# Predictions of a model fitted to DFT for possibly hypothetical materials

[ML-r²SCAN with HSE06 band edges] Sc3In contact to AlN(000-1) (remark: this method failed a lab check): electron barrier height = 0.9 eV
[ML-DFT-r2SCAN] amorphous TiHfOx (Ti:Hf = 68:32) (remark: a learned potential made the glass): DC dielectric constant = 26
[ML-r²SCAN+rVV10] Al5SiSnGe2Sb5 (space group P-1), temperature: 300: isotope-pure κ_ph at room temperature, averaged over directions (BTE, r2SCAN) = 20 W/m-K
[ML-r²SCAN+rVV10] HfO2(001) [P4_2/nmc] deposited on CaSO4(010) [Cmcm], lattice match 4 (remark: this method failed a lab check): interfacial work of separation = 0.6 J/m2
[ML-DFT-r2SCAN] TaTi4N3 (space group Cmcm): shear modulus of elasticity = 143 GPa
[ML-r²SCAN with HSE06 band edges] ScRh contact to AlSb(001) (remark: this method failed a lab check): electron barrier height = 0.9 eV
[ML-r²SCAN+rVV10] amorphous Sn30Se70 (remark: a learned potential made the glass): density ρ = 4.9 g/cm^3
[ML-r²SCAN+rVV10 with HSE06 band edges] Ni(111) on Ca-ended CaZrO3(010) (orthorhombic perovskite structure): electron barrier height = 2.2 eV
[ML-r²SCAN with HSE06's shift] amorphous B90Sc10 oxynitride with 10% N (remark: a learned potential made the glass; this method failed a lab check): predicted Tauc-plot optical bandgap = 5.9 eV
[ML-DFT-r2SCAN] ZrSiSb (space group P4/nmm): plasma frequency = 4.5 eV
[ML-r²SCAN with hybrid band edges] a-Ta0.7La0.3Te2.2 in contact with Si (remark: a learned potential made the glass; this method failed a lab check): conduction band discontinuity (Ta0.7La0.3Te2.2 relative to Si) = 1.1 eV
[ML-DFT (LDA)] AlPdSr (space group P-62m), neutral missing Sr atom, Sr-rich: E_form = 2.2 eV
[ML-HSE06 + SOC] Al0.5625Ga0.4375As0.625P0.375–Si heterointerface, pseudomorphic on Si0.875Sn0.125(110) (remark: this method failed a lab check): hole barrier from Al0.5625Ga0.4375As0.625P0.375 into Si = -0.3 eV
[ML-DFT-HSE06] Li3Sr2NbN4 (space group P21/c), (101) surface, from the bulk band edges: IP = 3.2 eV
[ML-DFT-r2SCAN] Au3Pt12Pd4Ga4VCa2 (space group P-4m2): plasma frequency = 3.3 eV
[ML-r²SCAN+rVV10 with HSE06 band edges] I-42d CuInS2(101) on Fm-3m BaS(100): hole barrier from CuInS2 into BaS = 0.6 eV
[ML-r²SCAN with HSE06 band edges] Ga3ZnON3 (space group P1), interstitial H (remark: further charges may be stable): (+/0) thermodynamic transition level above the valence band edge = 2.6 eV
[ML-r²SCAN+U] V2TiO4 (space group Fd-3m), paired Ti-on-V and V-on-Ti antisites, charge: 0: formation energy of a close antisite pair = 0.9 eV
[ML-DFT-r2SCAN] Tc-doped Cu at 850 K: Gibbs energy of GB segregation = -0.3 eV
[ML-DFT-r2SCAN] Ca3Mg deposited on a-SiO2 (remark: a learned potential made the glass; this method failed a lab check): effective work function = 3.0 eV
[ML-DFT-r2SCAN] FeMg2CaH8 (space group P-3m1): m_h* = 6 m0
[ML-r²SCAN+rVV10] RuAl(110) on AlPO4(10−12) (berlinite structure) (remark: this method failed a lab check): interfacial work of separation = 0.8 J/m2
[ML-r²SCAN+rVV10 with HSE06 band edges] NiAs(10-10) [P6_3/mmc] on an AlN(11-20) [P6_3mc] substrate, lattice match 4 (remark: this method failed a lab check): electron barrier height = 2.8 eV
[ML-r²SCAN+rVV10 with HSE06 band edges] CuAu(101) bonded to LaAlO3(10−14): electron barrier height = 1.8 eV